{"formula": "Fd-3m Ge(111) on Fm-3m Mg2Ge(111)", "xc": "ML-r2SCAN+rVV10 with HSE06 band edges", "barrier height for holes going from Ge to Mg2Ge [eV]": 0.28}